Surrogate-model predictions for materials that may not exist (not simulated directly).

K2YFe2 [Immm]
functional: ML-r2SCAN
average volume per atom: 33.1 Å³ per atom

MgSc10GaNi8 [Cmmm]
functional: ML-r2SCAN
real relative permittivity (n² − k²) at 633 nm: 1.4

Li4Ag2PoTe2 [P-3m1]
functional: ML-r2SCAN
average volume per atom: 23.7 Å³ per atom

barium molybdate (BaMoO4) [I41/a], interstitial phosphorus atom
functional: ML-r2SCAN, against HSE06's band edges
ionization energy of the deepest defect level, measured from the nearer band edge: 2.59 eV

ScFeB3 [Cmcm]
functional: ML-r2SCAN
density of states at the Fermi level: 0.220 per eV per atom

Mg7Cr2Si2As2Rh [Pmmm]
functional: ML-r2SCAN
imaginary part of the dielectric constant due to interband transitions at 1.25 eV: 14.5

Sr2YK3O6 [P4/mmm]
functional: ML-r2SCAN+U
magnetization M: 0.039 μB/atom

Sr2PtNiO6 [R-3]
functional: ML-r2SCAN+U shifted to the HSE06 gap
direct absorption edge (α = 10 μm⁻¹): 0.94 eV